Ca$_{2}$Nb$_{2}$O$_{7}$ in #12, Nb-on-Ca antisite defect, in the growth that favours it most / ML-r²SCAN with HSE06 band edges (remark: further charges may be stable) / charge-state 0 formation energy (E$_{F}$ at the VB maximum) 2.55 eV
In$_{2}$Sb$_{3}$As$_{2}$ in #58 / ML-r²SCAN+rVV10 / solar absorptivity of the opaque material 40.6 %
MgGa$_{8}$Hg$_{3}$O$_{16}$ in #9 / ML-r²SCAN / E$_{coh}$ 4.33 eV/atom
K$_{2}$Se(221) surface in #225 / ML-r²SCAN+rVV10 / estimated surface electronic gap 2.21 eV